# Learned estimates of DFT results (not first-principles results)

Q: What does ML-HSE06 give for the (110) surface of SnPb3Se6S2 (P-1) (from the bulk band edges)?
A: The ionization energy is 5.51 eV.

Q: What does ML-HSE06 give for Cl incorporated on the O sublattice in alpha-AlAsO4 (remark: further charges may be stable)?
A: The transition level above valence band (+1/0) is 4.00 eV.

Task: estimate the ML-r²SCAN with HSE06 band edges result for the 4H-SiC(000-1)/TiS interface (remark: this method failed a lab check).
Answer: electron barrier 0.97 eV

Q: What does ML-r²SCAN give for the (111) face of Rb2Se (Fm-3m)?
A: The surface energy is 0.14 J/m2.

Task: estimate the ML-r²SCAN+rVV10 result for the face-centered cubic Pt(111)/cubic Ir(111) interface (remark: this method failed a lab check).
Answer: work of separation 4.84 J/m²

Q: What does ML-r²SCAN give for the (11-20) surface of CsBrCl6 (R-3)?
A: The ionization energy is 7.19 eV.

Task: estimate the ML-r²SCAN with HSE06 band edges result for the SiGe(110)/WP2 interface (remark: this method failed a lab check).
Answer: electron barrier 0.61 eV

Task: estimate the ML-r²SCAN result for Sr4Al6O12Te (P1) (remark: without LO-TO splitting).
Answer: top optical phonon 907 cm-1

Q: What does ML-r²SCAN give for BiPd2F11 (I4/mcm)?
A: The energy of formation is -1.71 eV/atom.

Task: estimate the ML-r²SCAN result for Ba2Ac3Co2Ni3C10 (Pmc21).
Answer: estimated band gap 0.00 eV

Task: estimate the ML-r²SCAN result for the (001) surface of Co2Ti3Al6 (I4/mmm).
Answer: work function 3.80 eV

Task: estimate the ML-r²SCAN+rVV10 result for a film of Ir(001) on SrMoO4(001) (scheelite structure) (remark: this method failed a lab check).
Answer: work of separation 1.10 J/m²

Task: estimate the ML-r²SCAN with HSE06's shift result for 75.6GeO2·11.1Ta2O5·13.3TiO2 glass (remark: a learned potential made the glass; this method failed a lab check).
Answer: estimated Tauc gap 4.88 eV

Task: estimate the ML-r²SCAN+rVV10 with HSE06 band edges result for trigonal SrZn2P2(10-11)/cubic K2O(110), lattice match 3.
Answer: valence offset (film less substrate) 1.88 eV

Q: What does an ML model of a learned potential give for a-Si-Al-Nb-O-N (cation ratio Si:Al:Nb = 59:29:12, N/(N+O) = 0.35)?
A: The density is 3.05 g/cm³.

Q: What does ML-r²SCAN+rVV10 give for Ge10Te83Se7 glass (remark: a learned potential made the glass)?
A: The density is 5.51 g/cm³.

Q: What does ML-r²SCAN+rVV10 give for the RhTe2/ML h-BN junction?
A: The unrelaxed work of separation is 0.25 J/m².

Task: estimate the ML-r²SCAN result for the (001) face of CeCo2Ge2 (I4/mmm).
Answer: surface energy 1.39 J/m2

Task: estimate the ML-r²SCAN+rVV10 with HSE06 band edges result for Pm-3m HfIr3(100) on Fm-3m SrO(100), fit 2 (remark: this method failed a lab check).
Answer: electron barrier 1.59 eV

Task: estimate the ML-r²SCAN result for VCo5 (P4/mmm).
Answer: shear modulus 98 GPa

Task: estimate the ML-r²SCAN+rVV10 with HSE06 band edges result for P-3m1 Ag2F(01-11) on Pnma ScAlO3(100), fit 3 (remark: this method failed a lab check).
Answer: electron barrier 3.56 eV

Task: estimate the ML-r²SCAN+rVV10 result for Y0.78Hf0.16La0.06O1.398N0.122 glass (remark: a learned potential made the glass).
Answer: formation energy -3.62 eV/atom

Task: estimate the ML-r²SCAN+rVV10 result for Ag37Ge8S55 glass (remark: a learned potential made the glass).
Answer: density 5.19 g/cm³

Q: What does ML-HSE06 give for YTeF (P21/m)?
A: The electronic permittivity is 5.72.

Task: estimate the ML-r²SCAN+rVV10 result for MnPoCl6 (Pnn2).
Answer: energy of formation -1.15 eV/atom

Task: estimate the ML-HSE06+SOC result for the Ge0.125Si0.875–Al0.6875In0.3125As heterointerface, coherently strained to (001)-oriented Si (remark: this method failed a lab check).
Answer: hole barrier from the first layer into the second -0.16 eV

Task: estimate the ML-HSE06 on a learned potential's paths result for migration of the K vacancy in KVO3 (R-3) (ion charge: 1, path: the easiest).
Answer: migration barrier 0.55 eV

Q: What does ML-r²SCAN with hybrid band edges give for amorphous La0.9Ca0.1O1.45/ML WS2 (remark: a learned potential made the glass; this method failed a lab check)?
A: The electron barrier is 3.42 eV.

Task: estimate the ML-HSE06 with spin-orbit coupling where it matters, averaged at 300 K, over all directions result for Rb4Na2In3Sb3S12 (P2) (carriers: holes).
Answer: mean hole mass in HSE06 2.30 mₑ

Task: estimate the ML-r²SCAN result for amorphous La49W15Co23N13 (remark: a learned potential made the glass).
Answer: density 7.93 g/cm³

Task: estimate the ML-r²SCAN+rVV10 result for Ta59Sn4Te17Se20 glass (remark: a learned potential made the glass).
Answer: density 11.30 g/cm³

Task: estimate the ML-r²SCAN result for the (0001) face of MgO (P63/mmc).
Answer: surface energy 0.91 J/m2